Surrogate-model predictions

Task: estimate the ML-r²SCAN+rVV10 result for Al(001) on IrO2(101) (rutile structure) (remark: this method has passed no lab check, and failed one on pairs that react).
Answer: work of separation W_sep 4.76 J m⁻²

Q: What does ML-r²SCAN+rVV10 give for CdAs2 (100) with an YH2 (110) overlayer (remark: this method failed a lab check: work of separation)?
A: The work of separation W_sep is 1.69 J m⁻².

Q: What does ML-r²SCAN+rVV10 give for CoF2 (100) with a Cu2ZnSiS4 (110) overlayer?
A: The work of separation W_sep is 0.37 J m⁻².

Task: estimate the ML-r²SCAN+rVV10 result for V3Sb (100) with a Mo3Te4 (10-11) overlayer.
Answer: work of separation W_sep 2.23 J m⁻²

Q: What does ML-r²SCAN+rVV10 give for Ca4Bi2O (001) with a W5Si3 (100) overlayer (remark: this method failed a lab check: work of separation)?
A: The work of separation W_sep is 1.49 J m⁻².

Task: estimate the ML-r²SCAN+rVV10 result for P21/c Co2Al9(001) on Imma BaAg2(121).
Answer: work of separation W_sep 1.77 J m⁻²

Q: What does ML-r²SCAN+rVV10 give for P4/mmm MnPt(110) on R3c BiAlO3(11-20) (remark: this method failed a lab check: work of separation)?
A: The work of separation W_sep is 2.14 J m⁻².

Q: What does ML-r²SCAN+rVV10 give for Cs2TeCl6 (110) with a CuAlS2 (110) overlayer?
A: The work of separation W_sep is 0.41 J m⁻².

Q: What does ML-r²SCAN+rVV10 give for ThP (100) with a hexagonal Co (10-10) overlayer?
A: The work of separation W_sep is 3.16 J m⁻².

Task: estimate the ML-r²SCAN+rVV10 result for YRh2 (111) with a ScGe2 (010) overlayer.
Answer: work of separation W_sep 3.48 J m⁻²

Q: What does ML-r²SCAN+rVV10 give for PdCu3 (100) with a TiSi (110) overlayer?
A: The work of separation W_sep is 3.1 J m⁻².

Q: What does ML-r²SCAN+rVV10 give for P4/mmm CoPt(100) on Pm-3m LuPd(111)?
A: The work of separation W_sep is 3.99 J m⁻².

Task: estimate the ML-r²SCAN+rVV10 result for Fm-3m Au(100) on I41md TaAs(103).
Answer: work of separation W_sep 1.77 J m⁻²

Q: What does ML-r²SCAN+rVV10 give for Cmcm NiB(111) on P6/mmm LaCu2(0001)?
A: The work of separation W_sep is 2.86 J m⁻².

Task: estimate the ML-r²SCAN+rVV10 result for Re (10-11) with a VIr3 (100) overlayer.
Answer: work of separation W_sep 6.95 J m⁻²

Task: estimate the ML-r²SCAN+rVV10 result for AgAlO2 (10-10) with an ilmenite-type CaSnO3 (01-12) overlayer.
Answer: work of separation W_sep 0.75 J m⁻²